Rough figures, taken from calculations and perturbed at random

Compound	Symmetry	Case	Method	Result
diamond cubic elemental silicon	-	selenium at a substitutional site paired with germanium at a substitutional site	approximate DFT-HSE06	E_bind (Fermi energy at the valence band edge, > 0 is attractive) 0.02 eV
zinc-blende GaP	F-43m	Cd on Ga's site next to interstitial H	approximate DFT-HSE06	ε(0/-2) − Ev 1.89 eV
4H-carborundum	P63mc	fluorine-for-carbon substitution paired with a beryllium-for-silicon substitution	approximate DFT-HSE06	E_bind (neutral defects, > 0 is attractive) 6.31 eV
hexagonal gallium(III) nitride	-	scandium-for-gallium substitution paired with a carbon-for-gallium substitution	approximate DFT-HSE06	E_bind (Fermi energy at the valence band edge, > 0 is attractive) 0.47 eV